formula  symmetry  method  mean electron effective mass [electron masses]
NaBe3O6  C2/c  ML-r²SCAN+U  5.1
LiScRhBi  F-43m  ML-r2SCAN  0.96
Li5TcO5  C2/m  ML-r2SCAN  2.43
K11NbTe6O20  C2/c  ML-r2SCAN  3.6